Estimated by a model fitted to DFT

## hexagonal NbN(101̄1) on a cubic C(111) substrate
surrogate r2SCAN+rVV10 results
remark: this method failed a lab check: work of separation
work of separation: 5.33 J/m²

## fcc Cu(111) on a cubic Cu₃Au(100) substrate
surrogate r2SCAN+rVV10 results
work of separation: 3.48 J/m²

## P-3m1 HfS2(0001) on P-3m1 Ac2O3(0001)
surrogate r2SCAN+rVV10 results
work of separation: 1.02 J/m²

## Au(111) on a Si-terminated CoSi(111) substrate
surrogate r2SCAN+rVV10 results
remark: this method has passed no lab check, and failed one on pairs that react
work of separation: 2.74 J/m²

## tetragonal MoSi₂(001) on a tetragonal MnAl(001) substrate
surrogate r2SCAN+rVV10 results
work of separation: 3.85 J/m²

## P-6m2 MoP(10-11) on P6/mmm MgB2(0001)
surrogate r2SCAN+rVV10 results
work of separation: 4.28 J/m²

## K(110) on an IrO₂(100) substrate
surrogate r2SCAN+rVV10 results
remark: this method has passed no lab check, and failed one on pairs that react
work of separation: 2.23 J/m²

## orthorhombic ScGe(001) on an orthorhombic Pd₃B(001) substrate
surrogate r2SCAN+rVV10 results
work of separation: 2.87 J/m²

## orthorhombic Pt₃Ge₂(100) on a tetragonal TeO₂(100) substrate
surrogate r2SCAN+rVV10 results
remark: this method failed a lab check: work of separation
work of separation: 0.7 J/m²

## rock-salt ThSe(100) on a fcc Pd(100) substrate
surrogate r2SCAN+rVV10 results
work of separation: 3.58 J/m²

## hexagonal ZrNi₃(0001) on a trigonal MgO₂H₂(0001) substrate
surrogate r2SCAN+rVV10 results
remark: this method failed a lab check: work of separation
work of separation: 0.85 J/m²

## P-6m2 InSe(0001) on P63/mmc K3Sb(10-10)
surrogate r2SCAN+rVV10 results
work of separation: 0.29 J/m²

## cubic ZrB₁₂(110) on a MAX-phase Ti₂AlN(0001) substrate
surrogate r2SCAN+rVV10 results
work of separation: 5.65 J/m²

## orthorhombic Pd₃S(001) on a hexagonal Ru₂B₃(101̄2) substrate
surrogate r2SCAN+rVV10 results
work of separation: 3.28 J/m²

## palmierite-type Ba₃P₂O₈(0001) on a cubic K₂Se(111) substrate
surrogate r2SCAN+rVV10 results
work of separation: 0.81 J/m²

## cubic ScPt(110) on a β-Mo₂N(001) substrate
surrogate r2SCAN+rVV10 results
work of separation: 2.86 J/m²

## Li(110) on an Al-terminated Nb₂AlC(0001) substrate
surrogate r2SCAN+rVV10 results
remark: this method has passed no lab check, and failed one on pairs that react
work of separation: 2.07 J/m²

## orthorhombic NiGe(101) on a tetragonal MnPd(110) substrate
surrogate r2SCAN+rVV10 results
work of separation: 2.93 J/m²

## cubic YZn(110) on a hexagonal MgB₂(101̄1) substrate
surrogate r2SCAN+rVV10 results
work of separation: 2.55 J/m²

## orthorhombic ZrGe₂(010) on a hexagonal La(0001) substrate
surrogate r2SCAN+rVV10 results
work of separation: 3.09 J/m²

## cubic TaC(100) on a trigonal CaMg₂Bi₂(0001) substrate
surrogate r2SCAN+rVV10 results
remark: this method failed a lab check: work of separation
work of separation: 0.98 J/m²

## R-3 CaSnO3(0001) on P21/m ZrSe3(001)
surrogate r2SCAN+rVV10 results
work of separation: 0.42 J/m²

## P4/mmm PdHg(110) on Pm-3n Nb3Ge(111)
surrogate r2SCAN+rVV10 results
work of separation: 2.79 J/m²

## monoclinic Ni₃Sn₄(201̄) on a hexagonal Tm(0001) substrate
surrogate r2SCAN+rVV10 results
work of separation: 3.13 J/m²

## cubic HfN(100) on an orthorhombic Fe₃Al₂Si₄(021) substrate
surrogate r2SCAN+rVV10 results
work of separation: 2.61 J/m²

## 4H SiC(10-10) on Fd-3m ZnRh2O4(111)
surrogate r2SCAN+rVV10 results
work of separation: 3.91 J/m²

## L12 CuAu₃(100) on an antiperovskite Ti₃InN(100) substrate
surrogate r2SCAN+rVV10 results
work of separation: 3.93 J/m²

## orthorhombic LaRh(010) on a monoclinic NbTe₂(101̄) substrate
surrogate r2SCAN+rVV10 results
work of separation: 1.08 J/m²

## Fd-3m HfW2(100) on Pm-3m NbO(100)
surrogate r2SCAN+rVV10 results
work of separation: 4.22 J/m²

## orthorhombic Ta₅B₆(010) on a cubic SrHg(110) substrate
surrogate r2SCAN+rVV10 results
work of separation: 2.61 J/m²

## F-43m InP(110) on I-42m Cu2CdGeTe4(001)
surrogate r2SCAN+rVV10 results
work of separation: 0.58 J/m²

## Al(111) on a BeAl₂O₄(101) substrate
surrogate r2SCAN+rVV10 results
remark: this method failed a lab check: a work of adhesion's change between two substrates
work of separation: 1.14 J/m²